# Predictions of a model fitted to DFT for known or invented materials (not first-principles results)

The (111) surface plane of RhCuIn2 (space group Cmme) was studied in ML-r²SCAN+rVV10, where its WF equals 4.38 eV.